{"compound": "monoclinic Cr39Mo9P6W2", "space_group": "No. 11", "method": "ML-r²SCAN", "shear modulus μ [GPa]": 128}
{"compound": "Ac4Zr3Ga12RuPt2", "space_group": "C2", "method": "ML-r²SCAN", "shear modulus μ [GPa]": 50}
{"compound": "NaAmP2S6", "space_group": "P-1", "method": "ML-r²SCAN+rVV10", "shear modulus μ [GPa]": 14.4}
{"compound": "orthorhombic Ti10Si3B17", "space_group": "No. 63", "method": "ML-PBEsol", "shear modulus μ [GPa]": 221}
{"compound": "Zn3Ga2Fe48Si3C", "space_group": "Cm", "method": "ML-r²SCAN", "shear modulus μ [GPa]": 66}
{"compound": "Mn2Co3Bi4", "space_group": "P42/m", "method": "ML-r²SCAN", "shear modulus μ [GPa]": 18.1}
{"compound": "AuSnF", "space_group": "C2", "method": "ML-r²SCAN", "shear modulus μ [GPa]": 17.4}
{"compound": "hexagonal intermetallic RbBeBi", "space_group": "No. 194", "method": "ML-r²SCAN+rVV10", "shear modulus μ [GPa]": 20.3}
{"compound": "monoclinic intermetallic CaCuInGa", "space_group": "No. 12", "method": "ML-r²SCAN", "shear modulus μ [GPa]": 39.5}
{"compound": "tetragonal PtAsS4", "space_group": "No. 107", "method": "ML-r²SCAN+rVV10", "shear modulus μ [GPa]": 24.3}
{"compound": "SrNb3Se6", "space_group": "P63/mcm", "method": "ML-r²SCAN+rVV10", "shear modulus μ [GPa]": 34.0}
{"compound": "monoclinic Ca10La8Zn2FeAu2", "space_group": "No. 12", "method": "ML-r²SCAN", "shear modulus μ [GPa]": 13.5}